Surrogate-model predictions

estimated HSE06 predicts that a complex of one C atom in place of a host Si atom and Ti on the Si sublattice at nearest-neighbour separation in 4H-SiC (P63mc) has a defect-pair binding energy for C_Si(0) + Ti_Si(-1) → C_Si–Ti_Si(-1) of 0.26 eV. ML-predicted HSE06 predicts that a vacant Hf site beside N on the O site in monoclinic HfO2 has a complex binding energy with E_F at mid-gap of 0.1 eV.